crystal & functional & remark & hole barrier from the first layer into the second [eV] \\
\hline
Ge/GaSb interface, (001) orientation, at the in-plane lattice constant of GaP$_{0.25}$Sb$_{0.75}$ & ML-HSE06 with spin–orbit coupling & this method failed a lab check & -0.03 \\
Ga$_{0.5}$In$_{0.5}$As/In$_{0.0625}$Al$_{0.6875}$Ga$_{0.25}$Sb interface, (001) orientation, at the in-plane lattice constant of InP & ML-HSE06 with spin–orbit coupling & this method failed a lab check & -0.59 \\
In0.6875Ga0.3125As0.25P0.75/InP on GaAs(001) & ML-HSE06 with spin–orbit coupling & this method failed a lab check & 0.09 \\
In$_{0.125}$Ga$_{0.875}$As$_{0.5}$P$_{0.5}$/Ga$_{0.5}$In$_{0.5}$P interface, (001) orientation, at the in-plane lattice constant of GaP & ML-HSE06 with spin–orbit coupling & this method failed a lab check & 0.25 \\
GaSb$_{0.125}$As$_{0.875}$/Ga$_{0.25}$In$_{0.75}$As interface, (001) orientation, at the in-plane lattice constant of InP & ML-HSE06 with spin–orbit coupling & this method failed a lab check & 0.18 \\
Zn$_{0.5625}$Mg$_{0.4375}$S$_{0.5}$Se$_{0.5}$/In$_{0.1875}$Al$_{0.8125}$As$_{0.4375}$P$_{0.5625}$ interface, (110) orientation, at the in-plane lattice constant of ZnSe & ML-HSE06 with spin–orbit coupling & this method failed a lab check & -1.08 \\
Cd$_{0.4375}$Zn$_{0.5625}$Se/In$_{0.25}$Al$_{0.75}$As$_{0.25}$Sb$_{0.75}$ interface, (110) orientation, at the in-plane lattice constant of In$_{0.125}$Ga$_{0.875}$Sb & ML-HSE06 with spin–orbit coupling & this method failed a lab check & -1.01 \\
GaSb/GaAs0.125Sb0.875 on Zn0.125Cd0.875Se(001) & ML-HSE06 with spin–orbit coupling & this method failed a lab check & 0.08 \\
Ga$_{0.5625}$In$_{0.4375}$As/In$_{0.375}$Al$_{0.625}$As$_{0.5625}$P$_{0.4375}$ interface, (001) orientation, at the in-plane lattice constant of In$_{0.8125}$Al$_{0.1875}$As & ML-HSE06 with spin–orbit coupling & this method failed a lab check & 0.38 \\
In$_{0.5625}$Ga$_{0.4375}$As$_{0.8125}$Sb$_{0.1875}$/Al$_{0.0625}$Ga$_{0.9375}$As$_{0.75}$Sb$_{0.25}$ interface, (001) orientation, at the in-plane lattice constant of GaAs & ML-HSE06 with spin–orbit coupling & this method failed a lab check & 0.15 \\
MgS/In$_{0.6875}$Ga$_{0.3125}$As$_{0.5}$P$_{0.5}$ interface, (001) orientation, at the in-plane lattice constant of InP & ML-HSE06 with spin–orbit coupling & this method failed a lab check & -2.01 \\
GaSb/MgTe$_{0.25}$Se$_{0.75}$ interface, (001) orientation, at the in-plane lattice constant of GaSb & ML-HSE06 with spin–orbit coupling & this method failed a lab check & 1.91 \\
In0.125Al0.75Ga0.125N/In0.0625Al0.25Ga0.6875N on GaN(0001) & ML-HSE06 with spin–orbit coupling & this method failed a lab check & -0.27 \\
GaAs/Si0.40625Ge0.59375 on GaAs(110) & ML-HSE06 with spin–orbit coupling & this method failed a lab check & -0.30 \\
In0.625Al0.375As/InAs0.125P0.875 on In0.375Ga0.625As(001) & ML-HSE06 with spin–orbit coupling & this method failed a lab check & 0.22 \\
GaSb/In$_{0.5}$Al$_{0.4375}$Ga$_{0.0625}$As interface, (110) orientation, at the in-plane lattice constant of GaSb & ML-HSE06 with spin–orbit coupling & this method failed a lab check & 0.71 \\